Approximate values from a learned model for real and hypothetical materials (not first-principles results):

Q: What does ML-r²SCAN give for BaRu2Mg (R-3m)?
A: The Fermi-level spin polarization magnitude is 11 %.

Task: estimate the ML-r²SCAN with HSE06 band edges result for In on Hg's site in Ba2MnGaAgHg2S7 (P-1) (in the growth that favours it most) (remark: further charges may be stable).
Answer: formation energy (charge +1, Fermi level at VBM) -0.8 eV

Task: estimate the ML-r²SCAN result for Os12 Ru4 Sm9 Zn4 Zr3 (Pm, No. 6).
Answer: reflectance at the dip 53 %

Q: What does ML-r²SCAN+rVV10 give for HfHSeBr (R3m)?
A: The me* (∥ ab) is 1.2 m₀.

Q: What does ML-r²SCAN give for Co5 Cu1 Ir15 Pt3 V8 (Amm2, No. 38)?
A: The interband contribution to ε2 at 1.5 eV is 52.

Task: estimate the ML-r²SCAN result for Sc2TiIr2In3 (Amm2).
Answer: lowest principal unscreened plasma frequency 2.8 eV

Task: estimate the ML-r²SCAN result for Ca2 La1 Ni1 (P4mm, No. 99).
Answer: interband contribution to ε2 at 0.75 eV 48

Task: estimate the ML-r²SCAN+rVV10 result for Fm-3m NiSi2(110) on Pn-3m Cu2O(110).
Answer: minimum interfacial distance 1.9 Å

Q: What does ML-r²SCAN give for Cu2 Ru1 Sc3 (P4/mmm, No. 123)?
A: The elastic stiffness constant C44 is 49 GPa.

Task: estimate the ML-r²SCAN with HSE06 band edges result for Cs on Pt's site in Cs2Pt3US6 (Fmmm) (in the growth that favours it most) (remark: further charges may be stable).
Answer: formation energy (charge +1, Fermi level at VBM) 2.2 eV

Q: What does ML-r²SCAN+rVV10 shifted to the HSE06 gap give for Cs1 O8 Sc1 Se2 (P3̄, No. 147)?
A: The optical absorption edge at 10 μm⁻¹ (direct transitions only) is 6.6 eV.

Task: estimate the ML-r²SCAN+rVV10 result for Ce3 Ge1 Te2 (C2/m, No. 12).
Answer: D(EF) 0.7 per eV per atom